Mg4Ir4Sn (space group I4/mmm) | ML-r2SCAN | width of the energy range where the principal components of Re ε differ in sign 0.000 eV
Ca$_{3}$Zn$_{3}$Ga$_{2}$Pd$_{5}$ (space group I$\bar{4}$2m) | ML-r2SCAN | width of the energy range where the principal components of Re ε differ in sign 0.000 eV
CaAu$_{2}$Bi$_{2}$ (space group P4/nmm) | ML-r2SCAN+rVV10 | width of the energy range where the principal components of Re ε differ in sign 0.008 eV
Y5Cu6Fe (space group Cmmm) | ML-r2SCAN | width of the energy range where the principal components of Re ε differ in sign 0.000 eV
YCu$_{8}$Zn$_{4}$ (space group I4/mmm) | ML-r2SCAN | width of the energy range where the principal components of Re ε differ in sign 0.000 eV
Hf2ZnFe3O9 (space group P42/nmc) | ML-r2SCAN | width of the energy range where the principal components of Re ε differ in sign 0.078 eV
Ca4Si2Ge3Bi6Sb10 (space group Cmcm) | ML-r2SCAN+rVV10 | width of the energy range where the principal components of Re ε differ in sign 0.000 eV
MnIn$_{2}$N$_{2}$ (space group R$\bar{3}$m) | ML-r2SCAN | width of the energy range where the principal components of Re ε differ in sign 0.057 eV
BaYTiMnRh2 (space group Cm) | ML-r2SCAN | width of the energy range where the principal components of Re ε differ in sign 0.000 eV
CoAuTe$_{2}$ (space group P$\bar{4}$m2) | ML-r2SCAN+rVV10 | width of the energy range where the principal components of Re ε differ in sign 0.000 eV
Ba$_{2}$ZnIr$_{3}$Si$_{4}$ (space group P$\bar{4}$m2) | ML-r2SCAN | width of the energy range where the principal components of Re ε differ in sign 0.000 eV
VCr$_{5}$Rh$_{6}$ (space group Immm) | ML-r2SCAN | width of the energy range where the principal components of Re ε differ in sign 0.000 eV
Ni$_{4}$AgCu$_{3}$ (space group Pmma) | ML-r2SCAN | width of the energy range where the principal components of Re ε differ in sign 0.000 eV
Y$_{6}$V$_{16}$CoPd$_{4}$Ru$_{6}$ (space group P3m1) | ML-r2SCAN | width of the energy range where the principal components of Re ε differ in sign 0.000 eV
Ti$_{2}$Ir$_{9}$Al (space group P4/mmm) | ML-r2SCAN | width of the energy range where the principal components of Re ε differ in sign 0.000 eV
ScCo$_{3}$Zn$_{2}$ (space group P6/mmm) | ML-r2SCAN | width of the energy range where the principal components of Re ε differ in sign 0.000 eV
NbMnCoPt (space group Pmmm) | ML-r2SCAN | width of the energy range where the principal components of Re ε differ in sign 0.000 eV
HfZr$_{10}$Tl$_{3}$SN$_{3}$ (space group P2/m) | ML-r2SCAN | width of the energy range where the principal components of Re ε differ in sign 0.000 eV
Al$_{2}$Ni$_{2}$TeSe$_{2}$S (space group Pmna) | ML-r2SCAN+rVV10 | width of the energy range where the principal components of Re ε differ in sign 0.052 eV
Ta$_{7}$Se$_{2}$S (space group P4/nmm) | ML-r2SCAN | width of the energy range where the principal components of Re ε differ in sign 0.000 eV
SrIn$_{4}$O$_{2}$ (space group Cmmm) | ML-r2SCAN | width of the energy range where the principal components of Re ε differ in sign 0.335 eV
SrMnSi$_{2}$Ge (space group P4/mmm) | ML-r2SCAN | width of the energy range where the principal components of Re ε differ in sign 0.000 eV
HfPtAs (space group P$\bar{6}$2m) | ML-r2SCAN | width of the energy range where the principal components of Re ε differ in sign 0.000 eV
Y$_{4}$Be$_{3}$Si$_{5}$ (space group P$\bar{3}$m1) | ML-r2SCAN | width of the energy range where the principal components of Re ε differ in sign 0.000 eV
Pd$_{2}$Pt$_{2}$Au (space group P4/mbm) | ML-r2SCAN | width of the energy range where the principal components of Re ε differ in sign 0.000 eV
AuBi$_{3}$As (space group C2/m) | ML-r2SCAN+rVV10 | width of the energy range where the principal components of Re ε differ in sign 0.000 eV
Ca4TaGaSb (space group P1) | ML-r2SCAN | width of the energy range where the principal components of Re ε differ in sign 0.001 eV
ZrRu$_{2}$Zn (space group P4/mmm) | ML-r2SCAN | width of the energy range where the principal components of Re ε differ in sign 0.000 eV
Cr5Ir2W5 (space group Immm) | ML-r2SCAN | width of the energy range where the principal components of Re ε differ in sign 0.000 eV
La$_{2}$ScRh$_{4}$B$_{3}$ (space group P$\bar{4}$m2) | ML-r2SCAN | width of the energy range where the principal components of Re ε differ in sign 0.000 eV
ThAl$_{2}$Ta$_{2}$ (space group I4/mmm) | ML-r2SCAN | width of the energy range where the principal components of Re ε differ in sign 0.000 eV
Ti$_{3}$Au$_{4}$In$_{2}$ (space group C2/m) | ML-r2SCAN | width of the energy range where the principal components of Re ε differ in sign 0.000 eV